| compound | symmetry | case | method | remark | result |
|---|---|---|---|---|---|
| HfWNi2B2 | P-3m1 | - | ML-DFT (r2SCAN) | - | E_form -0.51 eV atom⁻¹ |
| Ba3MnRu2O9 | P-3m1 | - | ML-r2SCAN+U | - | compression modulus 143 GPa |
| P-3m1 Mg3Sb2(0001) on P63/mmc Pr(0001) | - | - | ML-r2SCAN+rVV10 | this method failed a lab check | work per unit area to separate the interface into two free surfaces 1.65 J m-2 |
| amorphous As15Sb7Te78 | - | - | ML-r2SCAN+rVV10 | a learned potential made the glass | dens. 5.67 g/cm^3 |
| Al4C2SeS | Pc | - | ML-hybrid DFT (HSE06) | - | electronic contribution to the dielectric constant 6.02 |
| amorphous ZrO2 covered by W3Mn | - | - | ML-DFT (r2SCAN) | a learned potential made the glass; this method failed a lab check | gate electrode EWF 4.07 eV |
| Bi2O3(01-12) surface | P-3m1 | - | ML-DFT (r2SCAN) | - | surface formation energy 0.27 J m-2 |
| Ag2SnGeS4(120) surface | Pmn21 | from the bulk band edges | ML-hybrid DFT (HSE06) | - | E_vac − E_VBM 5.84 eV |